Surrogate-model predictions

1. tetragonal ZrO₂, manganese hopping between interstitial positions, neutral charge state: ML-predicted r²SCAN migration barrier 1.38 eV
2. rutile GeO₂, bromine hopping between interstitial positions, 1- charge state: estimated r²SCAN migration barrier 0.37 eV
3. monoclinic Ga₂O₃, sulfur–oxygen defect pair (S_O–Oᵢ): estimated HSE06 (remark: shallow levels aren't counted) transition level above valence band (+5/+4) 0.45 eV
4. θ-Al2O3 [C2/m], Ge on Al's site next to interstitial Cr: estimated HSE06 binding energy (positive if they attract) (between neutral defects) 1.52 eV
5. wurtzite ZnO, indium hopping between interstitial positions, 3+ charge state: surrogate HSE06 migration barrier 1.17 eV
6. 4H-SiC [P6₃mc], iron–nickel defect pair (Feᵢ–Niᵢ): ML-estimated HSE06 binding energy (positive if they attract) (Fe_i(0) + Ni_i(0) → Fe_i–Ni_i(0)) 0.62 eV
7. zinc-blende GaAs [F-43m], In on Ga's site next to Ti on Ga's site: surrogate HSE06 binding energy (positive if they attract) (between neutral defects) 0.02 eV
8. α-quartz SiO₂ [P3₂21], hydrogen–lithium defect pair (Hᵢ–Liᵢ): surrogate HSE06 binding energy (positive if they attract) (Fermi level at mid-gap) -0.56 eV
9. HfO2 [P21/c], Ru migration by the interstitial mechanism, monoclinic, charge +4: ML-estimated r²SCAN migration barrier 3.18 eV
10. bixbyite In₂O₃ [Ia-3], silicon–lithium defect pair (Si_In–Liᵢ): ML-predicted HSE06 binding energy (positive if they attract) (between neutral defects) 0.1 eV
11. beta-Si₃N₄, aluminum–sulfur defect pair (Al_Si–S_N): ML-predicted HSE06 binding energy (positive if they attract) (Al_Si(0) + S_N(+1) → Al_Si–S_N(+1)) 0.43 eV
12. fluorite CaF₂, tin–carbon defect pair (Sn_Ca–Cᵢ): estimated HSE06 binding energy (positive if they attract) (Sn_Ca(0) + C_i(0) → Sn_Ca–C_i(0)) 1.58 eV
13. GaN [P63mc], Te migration by the vacancy mechanism, wurtzite, on N's site, paired with a vacancy of N, charge +2: ML-r²SCAN migration barrier 4.25 eV
14. zinc blende CdTe, manganese hopping between interstitial positions, neutral charge state: ML-estimated HSE06 migration barrier 0.49 eV
15. ZnTe [F-43m], As on Te's site next to interstitial Li: surrogate HSE06 binding energy (positive if they attract) (As_Te(-1) + Li_i(+1) → As_Te–Li_i(0)) 0.54 eV
16. B1 MgO, tin–titanium defect pair (Sn_Mg–Ti_Mg): ML-predicted HSE06 (remark: shallow levels aren't counted) transition level above valence band (+2/+1) 4.08 eV
17. zinc blende GaP, magnesium–tantalum defect pair (Mg_Ga–Ta_Ga): estimated HSE06 binding energy (positive if they attract) (Fermi level at mid-gap) 0.44 eV
18. ordered Hf₀.₅Zr₀.₅O₂ [Pc], arsenic–tantalum defect pair (As_O–Ta_Hf), ordered arrangement of the alloy atoms: ML-HSE06 binding energy (positive if they attract) (As_O(-1) + Ta_Hf(-2) → As_O–Ta_Hf(-3)) 0.67 eV
19. diamond-cubic Ge, niobium–silicon defect pair (Nb_Ge–Si_Ge): ML-estimated HSE06 binding energy (positive if they attract) (between neutral defects) -0.01 eV
20. zinc blende ZnSe, sulfur hopping between interstitial positions, 2+ charge state: estimated HSE06 migration barrier 0.95 eV
21. diamond-cubic Si, vacancy-mediated lutetium diffusion on the silicon sublattice, 1+ charge state: ML-r²SCAN migration barrier 2.86 eV
22. wurtzite AlN, arsenic–gallium defect pair (As_N–Ga_Al): ML-predicted HSE06 binding energy (positive if they attract) (between neutral defects) 0.14 eV
23. InGaZnO₄ [P2/m], silver–vacancy defect pair (Ag_Zn–V_Ga), ordered arrangement of the alloy atoms: surrogate HSE06 (remark: shallow levels aren't counted) transition level above valence band (0/-1) 1.52 eV
24. wurtzite BeO, tungsten hopping between interstitial positions, neutral charge state: ML-predicted HSE06 migration barrier 2.06 eV
25. rutile SnO₂ [P4₂/mnm], copper–zinc defect pair (Cu_Sn–Zn_Sn): estimated HSE06 (remark: shallow levels aren't counted) transition level above valence band (-2/-3) 2.01 eV
26. TiO2 [P42/mnm], Bi migration by the interstitial mechanism, rutile, charge +1: ML-predicted r²SCAN migration barrier 1.28 eV
27. 2H-WSe₂, beryllium–titanium defect pair (Be_W–Ti_W): surrogate HSE06 binding energy (positive if they attract) (Be_W(-1) + Ti_W(-1) → Be_W–Ti_W(-2)) 0.23 eV
28. BN [F-43m], Zr on B's site next to interstitial B: ML-predicted HSE06 (remark: shallow levels aren't counted) transition level above valence band (+1/0) 3.38 eV